interface of K0.5Na0.5Ta0.5Sb0.5O3 with yttrium indium oxide, pseudomorphic on Ba0.5Pb0.5Zr0.5Sn0.5O3(001) / an ML model of a dielectric-dependent hybrid + spin-orbit coupling (remark: this method failed a lab check) / electron barrier from the first layer into the second: 0.44 eV
interface of Sr0.5Pb0.5HfO3 with PbHf0.75Ti0.25O3, pseudomorphic on Ba0.5Pb0.5HfO3(001) / an ML model of a dielectric-dependent hybrid + spin-orbit coupling (remark: this method failed a lab check) / electron barrier from the first layer into the second: -0.99 eV
interface of lanthanum scandate with lead zirconate, pseudomorphic on KTaO3(001) / an ML model of a dielectric-dependent hybrid + spin-orbit coupling (remark: this method failed a lab check) / electron barrier from the first layer into the second: -2.33 eV
β-Al0.75In0.5Ga0.75O3/β-Al1.5In0.5O3 on β-Ga2O3(010) / an ML model of a dielectric-dependent hybrid + spin-orbit coupling (remark: this method failed a lab check) / electron barrier from the first layer into the second: 0.88 eV